Calculated results with some random noise added

wurtzite AlN, Ca occupying one Al site next to the Be_Al substitutional defect
functional: approximate HSE06
charge-conserving binding energy for Be_Al(-1) + Ca_Al(0) → Be_Al–Ca_Al(-1): 0.66 eV

rutile SnO2, F on O's site next to a vacancy of O
functional: approximate HSE06
binding energy with the Fermi level at mid-gap: -0.46 eV

alpha-quartz SiO2 in P3221, B occupying one Si site and one N atom in place of a host O atom side by side
functional: approximate HSE06
binding energy associated with B_Si(0) + N_O(0) → B_Si–N_O(0): 1.52 eV

baddeleyite (ZrO2), Cl on O's site next to Hf on Zr's site
functional: approximate HSE06
neutral complex dissociation energy: 0.06 eV

monoclinic HfO2, Ca_Hf-La_Hf pair
functional: approximate HSE06
complex binding energy for total charge -3: 0.06 eV

wurtzite GaN, Mg-on-Ga substitution adjacent to a single Ga vacancy
functional: approximate HSE06
remark: the host may rearrange around Mg_Ga–v_Ga(0); Mg_Ga–v_Ga can rearrange into a lower defect
neutral-state association energy: 1.14 eV

bulk 2H-WSe2, single W vacancy in the first coordination shell of the Re-on-W substitution
functional: approximate HSE06
remark: the donor level of Re_W is probably too deep
association energy for Re_W(+1) + v_W(-2) → Re_W–v_W(-1): 0.77 eV

beta-Ga2O3 in C2/m, nearest-neighbour pair of the Al-on-Ga substitution and Si on the Ga sublattice
functional: approximate HSE06
E_B (neutral): -0.18 eV

theta-Al2O3, Hf on the Al site next to a Mg_Al substitution
functional: approximate HSE06
Fermi-level-dependent binding energy at the conduction band's bottom: -0.31 eV

diamond-cubic Ge in Fd-3m, As on Ge's site next to interstitial H
functional: approximate HSE06
complex binding energy, As_Ge(+1) + H_i(-1) → As_Ge–H_i(0): 0.96 eV

bixbyite Y2O3, complex of a vacant O site and the Y vacancy
functional: approximate HSE06
binding energy (positive if they attract) (v_O(+1) + v_Y(-3) → v_O–v_Y(-2)): 1.72 eV

rhombohedral LaAlO3, nearest-neighbor pair of substitutional Sr on the La sublattice and Si replacing an Al atom
functional: approximate HSE06
binding energy evaluated at mid-gap: 0.18 eV

CaF2 in Fm-3m, nearest-neighbor pair of interstitial hydrogen and lanthanum in place of one calcium atom
functional: approximate HSE06
remark: the host may rearrange around La_Ca–H_i(-1)
stabilization energy of the pair in La_Ca(0) + H_i(-1) → La_Ca–H_i(-1): 1.01 eV

cubic Sc2O3 in Ia-3, single Mg atom replacing Sc in the first coordination shell of one Al atom in place of a host Sc atom
functional: approximate HSE06
energy lowering upon pairing, Al_Sc(0) + Mg_Sc(0) → Al_Sc–Mg_Sc(0): 0.06 eV

crystalline InGaZnO4, with Ga and Zn ordered in rows, N_O-V_Ga complex
functional: approximate HSE06
remark: the host may rearrange around N_O–v_Ga(0); the host may rearrange around v_Ga(0); v_Ga can rearrange into a lower defect
charge-neutral pair binding energy: 3.64 eV

β-Si3N4, C on Si's site next to interstitial H
functional: approximate HSE06
energy released by the reaction C_Si(-2) + H_i(-1) → C_Si–H_i(-3): 1.69 eV